Crystal, Method, Remark, CBO (insulator relative to the semiconductor) [eV]
a-Tm2O3/3C-SiC heterojunction, ML-r2SCAN with hybrid band edges, a learned potential made the glass; this method failed a lab check; 4f levels left out, 2.77
a-Hf0.6Tm0.4O1.8/GaN heterojunction, ML-r2SCAN with hybrid band edges, a learned potential made the glass; this method failed a lab check; 4f levels left out, 1.78
a-Zr0.9Si0.1O2/GaN heterojunction, ML-r2SCAN with hybrid band edges, a learned potential made the glass; this method failed a lab check, 1.54
a-Er0.7Nd0.3O1.5/1L-WSe2 heterojunction, ML-r2SCAN with hybrid band edges, a learned potential made the glass; this method failed a lab check; 4f levels left out, 2.70
amorphous Ge0.8B0.2O1.9 on GaN, ML-r2SCAN with hybrid band edges, a learned potential made the glass; this method failed a lab check, 1.41
a-Al0.8Sn0.2O1.6/SiGe heterojunction, ML-r2SCAN with hybrid band edges, a learned potential made the glass; this method failed a lab check, 0.68
a-FeO1.09N0.27/1L-MoS2 heterojunction, ML-r2SCAN with hybrid band edges, a learned potential made the glass; this method failed a lab check, 1.11
a-Lu0.9Ba0.1O2/SiGe heterojunction, ML-r2SCAN with hybrid band edges, a learned potential made the glass; this method failed a lab check, 2.20
a-Si0.6Nb0.4O2.2/4H-SiC heterojunction, ML-r2SCAN with hybrid band edges, a learned potential made the glass; this method failed a lab check, 0.69
a-Al0.7Ga0.3O1.5/SiGe heterojunction, ML-r2SCAN with hybrid band edges, a learned potential made the glass; this method failed a lab check, 1.11
a-Ti0.6Ga0.4O1.8/1L-WS2 heterojunction, ML-r2SCAN with hybrid band edges, a learned potential made the glass; this method failed a lab check, 0.44
amorphous La1O0.33N0.78 on 4H-SiC, ML-r2SCAN with hybrid band edges, a learned potential made the glass; this method failed a lab check, -0.79
a-P0.7In0.3O2.2/SiGe heterojunction, "ML-r2SCAN with hybrid band edges, after melting in r2SCAN", this method failed a lab check, 2.22
amorphous Ga0.8Sr0.2O1.4 on Si, ML-r2SCAN with hybrid band edges, a learned potential made the glass; this method failed a lab check, -0.08
a-ErScO3/4H-SiC heterojunction, ML-r2SCAN with hybrid band edges, a learned potential made the glass; this method failed a lab check; 4f levels left out, 0.28
a-Sn0.6Hf0.4O2/GaN heterojunction, ML-r2SCAN with hybrid band edges, a learned potential made the glass; this method failed a lab check, -0.27
amorphous Sm0.9Ba0.1O1.45 on GaN, ML-r2SCAN with hybrid band edges, a learned potential made the glass; this method failed a lab check; 4f levels left out, 1.25
a-Al0.7Ho0.3O1.5/1L-WS2 heterojunction, ML-r2SCAN with hybrid band edges, a learned potential made the glass; this method failed a lab check; 4f levels left out, 2.34
a-In0.8Y0.2O1.5/1L-MoS2 heterojunction, ML-r2SCAN with hybrid band edges, a learned potential made the glass; this method failed a lab check, -0.13
a-Ge0.9Mg0.1O1.9/InSb heterojunction, ML-r2SCAN with hybrid band edges, a learned potential made the glass; this method failed a lab check, 1.93
amorphous Al0.9Zr0.1O1.55 on monolayer MoS2, ML-r2SCAN with hybrid band edges, a learned potential made the glass; this method failed a lab check, 2.35
amorphous Al2O3 on Si3Ge, ML-r2SCAN with hybrid band edges, a learned potential made the glass; this method failed a lab check, 1.88
amorphous Er0.6Sc0.4O1.5 on GaN, ML-r2SCAN with hybrid band edges, a learned potential made the glass; this method failed a lab check; 4f levels left out, 1.51
a-Si0.7Al0.3O1.85/Si3Ge heterojunction, ML-r2SCAN with hybrid band edges, a learned potential made the glass; this method failed a lab check, 3.07
a-Ho0.9Ba0.1O1.45/GaN heterojunction, ML-r2SCAN with hybrid band edges, a learned potential made the glass; this method failed a lab check; 4f levels left out, 1.38
a-Sc0.6Ge0.4O1.7/GaN heterojunction, ML-r2SCAN with hybrid band edges, a learned potential made the glass; this method failed a lab check, 1.67
a-B0.7Ge0.3O1.65/1L-WS2 heterojunction, ML-r2SCAN with hybrid band edges, a learned potential made the glass; this method failed a lab check, 2.11
a-ScO1.29N0.14/SiGe3 heterojunction, ML-r2SCAN with hybrid band edges, a learned potential made the glass; this method failed a lab check, 2.09
a-Ga2O3/Si3Ge heterojunction, ML-r2SCAN with hybrid band edges, a learned potential made the glass; this method failed a lab check, -0.42
a-B0.8Ga0.2O1.5/4H-SiC heterojunction, ML-r2SCAN with hybrid band edges, a learned potential made the glass; this method failed a lab check, 2.15
a-B0.7Ga0.3O1.5/GaN heterojunction, ML-r2SCAN with hybrid band edges, a learned potential made the glass; this method failed a lab check, 2.97
a-Zr0.9La0.1O1.19N0.51/GaN heterojunction, ML-r2SCAN with hybrid band edges, a learned potential made the glass; this method failed a lab check, 0.75